IrO2Cd (P2/m), (11-1) surface | ML-RPBE | Ead of S using RPBE: -0.8 eV
Pd6NiMg4As6(110) surface (Im-3m) | ML-BEEF-vdW, on RPBE's structures | ΔE_ads of H* (DFT, BEEF-vdW): -0.2 eV
SnMg2SiP4(10-2) surface (Pc) | an ML model of the study of adsorption in HSE06+D4 (starting from r2SCAN's structures) | energy of adsorption of CO from the D4-corrected HSE06 hybrid functional: -0.7 eV
DyMo6S8 (R-3), (11-20) surface | ML-r²SCAN | adsorption energy E_ads of H at the r2SCAN level: 0.1 eV
InGe3N3(10-12) surface (P6_3mc) | an ML model of the study of adsorption in HSE06+D4 (starting from r2SCAN's structures) | energy change on chlorine adsorption using the HSE06 hybrid functional with Grimme's D4 dispersion: -1.3 eV
W4Al3 (Imm2), (011) surface | ML-BEEF-vdW, on RPBE's structures | ΔE_ads of H* (DFT, BEEF-vdW): -0.7 eV
HfZr15SiBi6As(001) surface (P4/mmm) | ML-RPBE | Ead of N using RPBE: -1.2 eV
Cu11O9 (R3m), (0001) surface | ML-r²SCAN | adsorption energy E_ads of S at the r2SCAN level: -0.1 eV
Pt2La7Ge2(051) surface (Imm2) | ML-BEEF-vdW, on RPBE's structures | ΔE_ads of H* (DFT, BEEF-vdW): -0.8 eV
Y4Ce3Ge4(001) surface (Immm) | ML-r²SCAN | adsorption energy E_ads of S at the r2SCAN level: -3.9 eV
Mg4Ba2Ge3Si(111) surface (P-4m2) | an ML model of the study of adsorption in HSE06 (starting from r2SCAN's structures) | E_ads(H) from HSE06: -0.4 eV
Ta27S50(-212) surface (P1) | an ML model of the study of adsorption in HSE06+D4 (starting from r2SCAN's structures) | energy change on carbon adsorption using the HSE06 hybrid functional with Grimme's D4 dispersion: 2.8 eV
SrZrB2O6(01-12) surface (R-3) | ML-RPBE | energy of adsorption of CH3 (GGA-RPBE): 2.1 eV
Hf2AuGa3 (Cm), (10-1) surface | ML-r²SCAN | E_ads of CO (r2SCAN): -1.7 eV
Dy3KS4(0001) surface (P6_3/mmc) | an ML model of the study of adsorption in HSE06 (starting from r2SCAN+rVV10's structures) | E_ads(S) from HSE06: -1.1 eV
Ga4ZnCo5(103) surface (P4/mmm) | ML-r²SCAN | E_ads of CO (r2SCAN): -2.3 eV